README: all listed values are machine-learned estimates of what the stated method would give and should not be cited as calculations or measurements. Some random noise has been added.

Method: ML-predicted r2SCAN; property: segregation energy; structure: Zn at a site normally held by Si at the Sn/Si(110) interface (remark: an idealized interface); value: -1.64 eV.
In the ML-predicted HSE06 description of the S-on-As substitution adjacent to substitutional P on the As site in AlAs, the pair binding energy (energy of the isolated neutral defects minus that of the neutral pair) is about 0.7 eV.
The relaxed interfacial work of separation for the Sc(0001)/spinel-type MgAl2O4(001) stack with a sheet density of 1.3e15 H atoms per cm² between the layers (remark: not checked against measurements), according to ML-predicted r2SCAN, is 0.5 J/m2.
With exchange and correlation described by ML-predicted HSE06, the defect binding energy (pair and separate parts all uncharged, positive means bound) for the nearest-neighbour pair of Fe on the Ti sublattice and a single Hf atom replacing Ti in rutile TiO2 is about 1.2 eV.
ML-predicted r2SCAN | a single Zr interstitial at the interface between ZrW2 (relaxed from COD 1540828) and Si(110) (remark: an idealized interface) | dopant segregation energy | about -3.1 eV
For a single Sc interstitial at an interface site in the RuO2/Si(001) stack (remark: an idealized interface), ML-predicted r2SCAN gives the interface segregation energy as -3.7 eV.
The entry for the Sr(111)-on-W-ended tungsten carbide-type WC(0001) interface carrying 4.3e14 atoms/cm² of Cl (remark: not checked against measurements) records the ML-predicted r2SCAN relaxed separation work as about 1.75 J/m2.
The neutral complex binding energy for In substituting for Ge immediately neighbouring In on the Ge sublattice in SiGe, ordered as zinc blende (the real alloy is random), according to ML-predicted HSE06, is 0.10 eV.
Method: ML-predicted HSE06; property: pair binding energy (energy of the isolated neutral defects minus that of the neutral pair); structure: an interstitial vanadium atom next to the In_Ge substitutional defect in SiGe, ordered as zinc blende (the real alloy is random); value: about 1.2 eV.
For the interfacial segregation energy of interstitial N at the boundary between Si(001) and a film of amorphous Y0.6B0.4O1.5 (remark: an idealized interface; a learned potential made the glass), ML-predicted r2SCAN yields about -1.20 eV.
As for an interstitial Zn atom at the buried interface of HfSi2-covered SiGe(001) (remark: an idealized interface), the interfacial segregation energy (energy at the preferred interface site, taking the semiconductor interior as zero) with ML-predicted r2SCAN comes out at -2.4 eV.
With ML-predicted HSE06, the binding energy (separated minus paired, all defects neutral) for HfO2 (P21/c) with the Si-on-O substitution sitting right next to the Re-on-Hf substitution is 1.6 eV.
According to ML-predicted HSE06, the overall cluster binding energy (all species neutral, positive when more stable than the fully separated parts) for the C4V cluster in Si (Fd-3m) equals 2.4 eV.
For an interface between Yb3Ge5 and Ge(111) containing the Zn_Ge substitutional defect (remark: an idealized interface), ML-predicted r2SCAN gives the segregation energy as about 0.1 eV.
Here the binding energy (separated minus paired, all defects neutral) for the nearest-neighbour configuration of the Na interstitial and Fe at a site normally held by Ti in rutile TiO2 is given by ML-predicted HSE06 as about 3.0 eV.
Within the ML-predicted r2SCAN approximation, the best-site segregation energy for the B-on-Ge substitution at the buried interface of amorphous Tm0.9Zn0.1O1.45-covered Ge(001) (remark: an idealized interface; a learned potential made the glass) takes the value -3.8 eV.
